Rough figures, taken from calculations and perturbed at random

crystal & space group & case & theory & remark & result \\
\hline
cubic Y2O3 & - & H–vacancy defect pair (H_i–Va_Y) & approximate HSE06 & - & E_bind ((Va_Y-H_i)′′′′ formed from Va_Y′′′ + H_i′, positive if bound) -1 eV \\
monoclinic HfO2 & P21/c & Ta on Hf's site next to Zr on Hf's site & approximate HSE06 & - & (1-/0) level relative to the valence band maximum 5.14 eV \\
zinc blende GaAs & - & vacancy-mediated Ge diffusion on the Ga sublattice, q=-2 & approximate r2SCAN & - & E_m (3D) 1.93 eV \\
hexagonal La2O3 & - & vacancy-mediated S diffusion on the O sublattice, q=+2 & approximate HSE06 & - & migration energy for two-dimensional diffusion in the (0 0 1) plane 1.03 eV \\
zinc blende BN & - & Ru interstitial migration, q=+1, unpaired electrons: 1 & approximate r2SCAN & - & E_m (3D) 2.22 eV \\
alpha-Al2O3 & - & Zr–F defect pair (ZrAl–FO) & approximate HSE06 & - & E_bind ((F_O-Zr_Al)^{•} formed from F_O^{•} + Zr_Al^{×}, positive if bound) -0.07 eV \\
wurtzite GaN & P6_3mc & Zn–Ca defect pair (ZnGa–CaGa) & approximate HSE06 & the host may rearrange around Ca_Ga–Zn_Ga(+1) & E_bind ((Ca_Ga-Zn_Ga)^{•} formed from Ca_Ga^{•} + Zn_Ga^{×}, positive if bound) 0.57 eV \\
4H-SiC & - & vacant Si site next to a vanadium-on-Si substitution & approximate HSE06 & vanadium_Si–v_Si(+1) can rearrange into a lower defect; vanadium_Si–v_Si can rearrange into a lower defect; v_Si can rearrange into a lower defect & E_bind ((vanadium_Si-Va_Si)^{•} formed from vanadium_Si^{•} + Va_Si^{×}, positive if bound) -0.17 eV \\
bixbyite Sc2O3 & - & N–Mg defect pair (NO–MgSc) & approximate HSE06 & - & (0/1+) level relative to the valence band maximum 2.3 eV \\
zinc blende InP & - & Co interstitial migration, q=+1, unpaired electrons: 2 & approximate HSE06 & The search reached its limit of time before it had tried every likely hop, so a lower path is likelier than usual & E_m (3D) 0.79 eV \\
wurtzite ZnO & - & vacancy–Li defect pair (VZn–LiZn) & approximate HSE06 & Li_Zn probably holds its hole too weakly here & E_bind ((Li_Zn-Va_Zn)′′ formed from Li_Zn′ + Va_Zn′, positive if bound) -0.26 eV \\
cuprite Cu2O & - & La interstitial migration, q=+3 & approximate r2SCAN & The lowest form's or the saddle's largest moves, in the smaller cell and then in HSE06, add up to over 0.8 Å, so HSE06's value is less sure & E_m (3D) 1.04 eV \\
monoclinic Ga2O3 & - & Si–Ca defect pair (SiGa–CaGa) & approximate HSE06 & - & E_bind ((Ca_Ga-Si_Ga)^{×} formed from Ca_Ga′ + Si_Ga^{•}, positive if bound) 0.46 eV \\
beta-Si3N4 & - & C–Al defect pair (CSi–AlSi) & approximate HSE06 & the host may rearrange around Al_Si–C_Si(+1) & (0/1+) level relative to the valence band maximum 0.09 eV \\
wurtzite AlN & P63mc & Ge on Al's site next to Li on Al's site & approximate HSE06 & - & E_bind (Fermi energy at the valence band edge, positive if bound) -0.32 eV \\
tetragonal SrTiO3 & - & Na interstitial migration, q=+1 & approximate r2SCAN & - & E_m (3D) 0.95 eV \\